- a-SiO2–In2O3–ZnO–Al2O3 (65.5 mol% SiO2, 11.5 mol% In2O3, 19.5 mol% ZnO, 3.4 mol% Al2O3): ML-r2SCAN+rVV10 (remark: a learned potential made the glass) density 3.63 g/cc
- LiO4PbV in P2_1/m: ML-r²SCAN average electron effective mass 2.8 m_0
- Sr3B2S6 in C2/c, Ni on Sr's site: ML-r2SCAN with HSE06 band edges (remark: further charges may be stable) charge-state transition level (0/-1) referenced to the VBM 1.90 eV
- Mg2N2Sr in P-3m1, vanadium at the magnesium position, in the growth regime where the defect forms most readily: ML-r2SCAN with HSE06 band edges (remark: further charges may be stable) formation energy ΔE_f with the Fermi level at the center of the bandgap 0.99 eV